ML-r2SCAN meta-GGA gives the Cl6NaRb2Sb (3 3 1) surface (Fm-3m) an E_vac − E_VBM of 5.9 eV. ML-r2SCAN+rVV10 gives the GaInO3 (11-20) surface (P63cm) an E_vac − E_VBM of 6.6 eV. ML-r2SCAN+rVV10 predicts that the (110) surface of CdTeAs2 (I-42d) has an E_vac − E_VBM of 5.0 eV. ML-r2SCAN+rVV10 gives the InSbTe (1 0 0) surface (C2/m) an E_vac − E_VBM of 5.1 eV. ML-r2SCAN meta-GGA predicts that the Cd2FP (10-17) surface (R-3m) has an E_vac − E_VBM of 5.0 eV. ML-r2SCAN meta-GGA gives the HfNi4Sb4Zr2 (0 0 1) surface (I-42m) an E_vac − E_VBM of 4.1 eV. ML-r2SCAN meta-GGA gives the (100) surface of TiTaVO6 (P-421m) an E_vac − E_VBM of 5.4 eV. ML-r2SCAN meta-GGA predicts that the Cu2SrTe2 (01-14) surface (P-3m1) has an E_vac − E_VBM of 4.0 eV.